ML-r²SCAN predicts that Zr3NTe3 (P21/m) has a solar-weighted absorptance of an optically thick sample of 54.9 %.